ML-hybrid DFT (HSE06) gives CaBi2O4 (P42/mbc) an estimated band gap Eg of 3.68 eV. ML-hybrid DFT (HSE06) gives C14H13SbO6Co (P-1) an estimated band gap Eg of 3.42 eV. ML-PBE0 predicts that Mg8Sc15BiO32 (R-3m) has an estimated band gap Eg of 4.89 eV. ML-hybrid DFT (HSE06) predicts that PuH2I6 (C2/c) has an estimated band gap Eg of 1.14 eV.